Crystal; Symmetry; Case; Functional; Result
Y(SO4)(OH) (yttrium sulfate hydroxide); P21/c; 300 K; ML-r2SCAN; lattice thermal conductivity 2.74 W/mK
AsF5 (arsenic(V) fluoride); C2/c; -; ML-r²SCAN+rVV10 and r²SCAN; Fröhlich polaron constant α of conduction electrons 4.0
ClF2IMg2; P21; -; ML-r²SCAN+rVV10; elastic modulus 48.5 GPa
Ba2CoTe4; Fd-3m; -; ML-HSE06; net spin moment 0.000 μB per atom